Estimates, from a fitted model

Columns: ML-estimated band gap [eV]; ML-estimated polycrystalline bulk modulus [GPa]
SmSbS3, 1.47, 50
Mg0.32Mn0.68SiN2, 3.72, 185
YCr0.98Eu0.02O3, 3.19, 201
Cu1.92S0.0468O0.7332N0.3, 1.89, 100
Ho9Ga3SnS20, 2.55, 73
Ca10RbP7O28, 7.48, 91
HgTaS3, 0.99, 41.1
ZrB66, 1.11, 214
Sn2Er2S7, 1.76, 68
Mg(BrO3)2, 5.49, 21.3
Tl2TeSe3, 1.13, 21.3
Ba0.3Sr0.7Ga2O4, 4.71, 86
Sb1.88Al0.12Se3, 1.09, 31.2
Ge3Bi2S2.94Se3.06, 0.79, 38.7
Na0.12K0.88AsSe2, 1.90, 16.3
Ta6AsSb3O25, 3.96, 138
AgNb2ZrS10, 1.33, 45.4
TeSe8I6, 1.41, 13.2
Ge0.75Si0.25O2, 5.74, 55
Eu0.05Ca1.95Sn, 0.89, 35.5
SnMnSrS4, 2.00, 40.2
SnTbRbS4, 2.50, 26.7
InAs0.47Sb0.53, 0.12, 53
Mg2Hg1.84Fe0.16ZnTe5, 1.32, 39.7